1. TmRh3C in Pm-3m, cubic: ML-r²SCAN 400–700 nm absorption cross section per volume of a sphere in water in the small-particle limit 9.8 μm²/μm³
2. PtV12Sn3 in Pmmm, orthorhombic: ML-r²SCAN 400–700 nm absorption cross section per volume of a sphere in water in the small-particle limit 11.6 μm²/μm³
3. Zr2Ga5Si in Pbam, orthorhombic: ML-r²SCAN 400–700 nm absorption cross section per volume of a sphere in water in the small-particle limit 12.7 μm²/μm³
4. Ca6Zn5Ga in Cmmm, orthorhombic: ML-r²SCAN 400–700 nm absorption cross section per volume of a sphere in water in the small-particle limit 30.7 μm²/μm³
5. Sc3TlSi in Pm-3m, cubic: ML-r²SCAN 400–700 nm absorption cross section per volume of a sphere in water in the small-particle limit 14.7 μm²/μm³
6. Zr6ZnC4 in Cmcm, orthorhombic: ML-r²SCAN 400–700 nm absorption cross section per volume of a sphere in water in the small-particle limit 14.1 μm²/μm³
7. CuPdGeNi2 in C2/m: ML-r²SCAN 400–700 nm absorption cross section per volume of a sphere in water in the small-particle limit 19.5 μm²/μm³
8. ZrRhAl4 in Cmcm, orthorhombic: ML-r²SCAN 400–700 nm absorption cross section per volume of a sphere in water in the small-particle limit 12.6 μm²/μm³
9. Yb3Au7Al4 in C2/m, monoclinic: ML-r²SCAN 400–700 nm absorption cross section per volume of a sphere in water in the small-particle limit 21.0 μm²/μm³
10. TiNbTeRh in P2/m, monoclinic: ML-r²SCAN 400–700 nm absorption cross section per volume of a sphere in water in the small-particle limit 11.3 μm²/μm³
11. La3Ga2C4 in C2/m, monoclinic: ML-r²SCAN 400–700 nm absorption cross section per volume of a sphere in water in the small-particle limit 18.6 μm²/μm³
12. Ti2RuGa2 in I41/amd, tetragonal: ML-r²SCAN 400–700 nm absorption cross section per volume of a sphere in water in the small-particle limit 11.0 μm²/μm³
13. Pd3CdS4 in I-42m, tetragonal: ML-r²SCAN 400–700 nm absorption cross section per volume of a sphere in water in the small-particle limit 18.9 μm²/μm³
14. Ni3ZnAlSi5 in P3m1, trigonal: ML-r²SCAN 400–700 nm absorption cross section per volume of a sphere in water in the small-particle limit 11.9 μm²/μm³
15. SrHfPd4 in P6/mmm: ML-r²SCAN 400–700 nm absorption cross section per volume of a sphere in water in the small-particle limit 14.4 μm²/μm³
16. NiAuIrAl in Pmmm, orthorhombic: ML-r²SCAN 400–700 nm absorption cross section per volume of a sphere in water in the small-particle limit 14.4 μm²/μm³
17. ZrCuP2 in P4/nmm: ML-r²SCAN 400–700 nm absorption cross section per volume of a sphere in water in the small-particle limit 13.0 μm²/μm³
18. Sr2Cu3In5 in Cmmm, orthorhombic: ML-r²SCAN 400–700 nm absorption cross section per volume of a sphere in water in the small-particle limit 21.4 μm²/μm³
19. Mg6In6Cu3AgIr2 in Cm: ML-r²SCAN 400–700 nm absorption cross section per volume of a sphere in water in the small-particle limit 15.6 μm²/μm³
20. CaPd4Rh2 in Fmmm, orthorhombic: ML-r²SCAN 400–700 nm absorption cross section per volume of a sphere in water in the small-particle limit 15.8 μm²/μm³
21. YBiO in Cmcm, orthorhombic: ML-r²SCAN 400–700 nm absorption cross section per volume of a sphere in water in the small-particle limit 27.9 μm²/μm³
22. ordered ScIn1.5Al0.5 in Cmmm, orthorhombic: ML-r²SCAN 400–700 nm absorption cross section per volume of a sphere in water in the small-particle limit 13.1 μm²/μm³
23. ZnFe2P2 in I4/mmm, tetragonal: ML-r²SCAN 400–700 nm absorption cross section per volume of a sphere in water in the small-particle limit 13.2 μm²/μm³
24. Ca4SbSnN in I4mm, tetragonal: ML-r²SCAN+rVV10 400–700 nm absorption cross section per volume of a sphere in water in the small-particle limit 7.85 μm²/μm³
25. CuAgRu2 in P4/mmm: ML-r²SCAN 400–700 nm absorption cross section per volume of a sphere in water in the small-particle limit 10.2 μm²/μm³
26. Ca17MgInGa7Sn7 in Pm, monoclinic: ML-r²SCAN 400–700 nm absorption cross section per volume of a sphere in water in the small-particle limit 17.1 μm²/μm³
27. LaNiRh in P-6m2, hexagonal: ML-r²SCAN 400–700 nm absorption cross section per volume of a sphere in water in the small-particle limit 11.1 μm²/μm³
28. LuCI in C2/m, monoclinic: ML-r²SCAN+rVV10 400–700 nm absorption cross section per volume of a sphere in water in the small-particle limit 16.4 μm²/μm³
29. BaLa2Zn3 in P4/mmm: ML-r²SCAN 400–700 nm absorption cross section per volume of a sphere in water in the small-particle limit 24.4 μm²/μm³
30. In2Ga4Ag9P9 in P4/mmm: ML-r²SCAN+rVV10 400–700 nm absorption cross section per volume of a sphere in water in the small-particle limit 10.8 μm²/μm³
31. CrTiS2 in P63/mmc, hexagonal: ML-r²SCAN 400–700 nm absorption cross section per volume of a sphere in water in the small-particle limit 19.7 μm²/μm³
32. WIr5Mg4 in P4/mmm, tetragonal: ML-r²SCAN 400–700 nm absorption cross section per volume of a sphere in water in the small-particle limit 17.6 μm²/μm³